Neural-network predictions

In0.125Ga0.875As0.75Sb0.25/InP, strained to GaAs (001); ML-HSE06 + spin-orbit coupling (remark: this method failed a lab check); CBO (InP relative to In0.125Ga0.875As0.75Sb0.25): -0.1 eV
NaHf3B14C3 (I4/mmm, no. 139); ML-GGA-PBEsol; shear modulus: 133 GPa
In0.8125Ga0.1875As0.6875P0.3125/CdMgSe (Cd content 12.5%), strained to GaSb (001); ML-HSE06 + spin-orbit coupling (remark: this method failed a lab check); CBO (Cd0.125Mg0.875Se relative to In0.8125Ga0.1875As0.6875P0.3125): 1.0 eV
Sc4Cr5MoO24 (Cmm2), Cr and Sc on each other's sites, charge: 0; ML-r²SCAN; formation energy of a close antisite pair: 2.4 eV